Values estimated by a neural network for possibly hypothetical materials (not simulated directly):

Calculations on Pt (100) [Fm3̄m] on a Na₂PtO₂ (010) [Immm] substrate with ML-r2SCAN+rVV10 with HSE06 band edges (remark: this method failed a lab check) yield an n-type SBH of 2.13 eV. Calculations on Pt (110)/monolayer arsenene with ML-r2SCAN+rVV10 yield a rigid work of separation of 2.74 J m⁻². With ML-HSE06, we obtain for Pm_Ca in CaGe₂P₂ (space group P4₂mc) (remark: further charges may be stable; 4f levels left out) a (+1/0) defect level above the top of the valence band of 1.03 eV. With ML-r2SCAN+rVV10, we obtain for Fm-3m NaCl(110) on Pm-3n Mo3Ga(110) (remark: this method failed a lab check) a W_sep of 1.10 J m⁻². Calculations on amorphous Si62Ti28Ni10 oxide with ML-r2SCAN (remark: a learned potential made the glass) yield an estimated band gap E_g including band-tail states of 3.29 eV. Calculations on a Co (0001)/Na₂O (111) stack with ML-r2SCAN+rVV10 with HSE06 band edges yield an n-type SBH of 2.55 eV. Calculations on a (001)-oriented surface of Ca₂Pd₆Al (space group C2/m) with ML-r2SCAN yield a work function of 3.73 eV. With ML-r2SCAN+rVV10 with HSE06 band edges, we obtain for Se on Zn's site in Zn7Cd16HgSe24 (space group P-3m1) (remark: further charges may be stable) a (0/-1) defect level above the top of the valence band of 1.31 eV.